{"formula": "Cs₄Rb₂ScGaF₁₂", "sg": "R3̄m", "xc": "ML-r²SCAN shifted to the HSE06 gap", "refractive-index anisotropy at 589 nm": 0.0019}